{"formula": "CuIn2LiSe4", "sg": "#82", "xc": "ML-r2SCAN+rVV10", "remark": "without LO-TO splitting", "top optical phonon [cm-1]": 353}
{"formula": "ordered In0.5Al0.5Te(10-10)", "sg": "#186", "xc": "ML-r2SCAN+rVV10", "ionization energy [eV]": 5.1}
{"formula": "Sc2Zr7Mg2Fr14Te26(001)", "sg": "#15", "xc": "ML-r²SCAN", "surface energy [J/m2]": 0.2}
{"formula": "C7H5N3O2", "sg": "#2", "case": "S_N defect, in the growth limit that most favours this defect", "xc": "ML-r2SCAN with HSE06 band edges", "remark": "further charges may be stable", "formation energy with Fermi level in mid gap [eV]": 1.3}
{"formula": "V2SrLi2O7", "sg": "#63", "xc": "ML-r²SCAN", "remark": "without LO-TO splitting", "top optical phonon [cm-1]": 973}
{"formula": "MnAs(10-10) deposited on Cu2CdSiTe4(001)", "xc": "ML-r2SCAN+rVV10 with HSE06 band edges", "remark": "this method failed a lab check", "electron barrier [eV]": 0.8}
{"formula": "Pt2Cu", "sg": "#139", "xc": "ML-r²SCAN", "estimated band gap [eV]": 0.0}
{"formula": "Fe2Ti5As3Se3S", "sg": "#1", "xc": "ML-HSE06", "estimated band gap [eV]": 0.0}
{"formula": "RbBr2Cl5", "sg": "P-1", "case": "(010) surface", "xc": "ML-r2SCAN+rVV10", "ionization energy [eV]": 7.0}
{"formula": "BaSr2UO6", "sg": "Pc", "xc": "ML-r²SCAN", "estimated band gap [eV]": 2.4}
{"formula": "Ag3Y2", "sg": "#139", "xc": "ML-r2SCAN, from the Fermi surface", "mean plasma frequency [eV]": 4.1}
{"formula": "LiYZnAs2", "sg": "C2/m", "case": "(100) surface, from the bulk band edges", "xc": "ML-r2SCAN+rVV10", "ionization energy [eV]": 4.1}
{"formula": "CeMn3S4", "sg": "R-3m", "xc": "ML-r2SCAN+rVV10", "hole mass [m_e]": 5}
{"formula": "a-N0.7La0.3O1.5/Si", "xc": "ML-r2SCAN with hybrid band edges", "remark": "a learned potential made the glass; this method failed a lab check", "electron barrier [eV]": 1.5}
{"formula": "NbBr2F2", "sg": "#71", "xc": "ML-HSE06", "estimated band gap [eV]": 2.7}
{"formula": "Nb2VY2B10(0001)", "sg": "#183", "xc": "ML-r²SCAN", "surface energy [J/m2]": 2.7}